## Hf3GaN [Pm-3m]
ML-DFT (r2SCAN) results
ħω_p (r²SCAN): 3.73 eV

## F-43m SiGe(110) on Pnma Bi2S3(100)
ML-r2SCAN+rVV10 with HSE06 band edges results
VBM of SiGe relative to Bi2S3: 1.63 eV

## amorphous Sb12Se42Te46
an ML model of a learned potential results
mass density ρm: 5.34 g/cm3

## Mg4OF6 [P42/nmc, #137], at 300 K
ML-DFT (r2SCAN) results
lattice thermal conductivity without isotope scattering: 10.7 W/(m·K)